ML-r2SCAN, quasi-harmonic to first order predicts that rhombohedral Cr₇B₃ (chromium boride) (R3̄, #148) has a mean linear thermal expansion at 300 K by r2SCAN of 7 10⁻⁶/K. ML-r2SCAN, quasi-harmonic to first order gives tetragonal intermetallic V₄NiPt (I422, #97) a mean linear thermal expansion at 300 K by r2SCAN of 8 10⁻⁶/K. ML-r2SCAN, quasi-harmonic to first order gives cubic intermetallic HfZrFe₄ (F4̄3m, #216) a mean linear thermal expansion at 300 K by r2SCAN of 8 10⁻⁶/K. ML-r2SCAN gives triclinic Ba₈Fe₈O₂₁ (barium iron oxide) (P1, #1) a mean linear thermal expansion at 300 K of 12 ppm/K. ML-r2SCAN, quasi-harmonic to first order predicts that GaGe (Imm2) has a mean linear thermal expansion at 300 K by r2SCAN of 9 10⁻⁶/K. ML-r2SCAN predicts that orthorhombic B₆C (Cmcm, #63) has a mean linear thermal expansion at 300 K of 2 ppm/K. ML-r2SCAN, quasi-harmonic to first order predicts that Ti3W2Nb3N2 (P63/mmc) has a mean linear thermal expansion at 300 K by r2SCAN of 6 10⁻⁶/K. ML-r2SCAN+rVV10 gives NaMgSb (P4/nmm) a mean linear thermal expansion at 300 K of 22 ppm/K. ML-r2SCAN, quasi-harmonic to first order predicts that tetragonal HfThCo₄B₄ (hafnium thorium cobalt boride) (P4/mmm, #123) has a mean linear thermal expansion at 300 K by r2SCAN of 7 10⁻⁶/K. ML-r2SCAN gives tetragonal V₃S (vanadium sulfide) (P4₂/nbc, #133) a mean linear thermal expansion at 300 K of 8 ppm/K. ML-r2SCAN, quasi-harmonic to first order predicts that V3Co3GeMg (Ia-3) has a mean linear thermal expansion at 300 K by r2SCAN of 10 10⁻⁶/K. ML-r2SCAN, quasi-harmonic to first order predicts that Ca2RuRh4Ge4 (Fmmm) has a mean linear thermal expansion at 300 K by r2SCAN of 10 10⁻⁶/K. ML-r2SCAN gives Bi2S3 (I41/amd) a mean linear thermal expansion at 300 K of 14 ppm/K. ML-r2SCAN+rVV10, quasi-harmonic to first order predicts that triclinic Pd₂SnS₁₂ (palladium tin sulfide) (P1̄, #2) has a mean linear thermal expansion at 300 K by r2SCAN of 15 10⁻⁶/K. ML-r2SCAN gives monoclinic AcNbO₄ (actinium niobium oxide) (P2/c, #13) a mean linear thermal expansion at 300 K of 8 ppm/K. ML-r2SCAN, quasi-harmonic to first order predicts that tetragonal CaZrSi (calcium zirconium silicide) (P4/nmm, #129) has a mean linear thermal expansion at 300 K by r2SCAN of 10 10⁻⁶/K.